Estimated by a model fitted to DFT

anatase titania in I4₁/amd, tetragonal, defect pair of a boron atom occupying a titanium lattice site and a tungsten atom occupying a titanium lattice site (B_{Ti}–W_{Ti}) by ML-estimated HSE06 -> binding energy E_b (neutral pair from neutral constituents, isolated defects minus complex) 2.92 eV
cubic yttrium(III) oxide in Ia-3, cubic, defect pair of a chlorine atom occupying an oxygen lattice site and an indium atom occupying an yttrium lattice site (Cl_{O}–In_{Y}) by ML-predicted HSE06 -> binding energy E_b (neutral pair from neutral constituents, isolated defects minus complex) 0.97 eV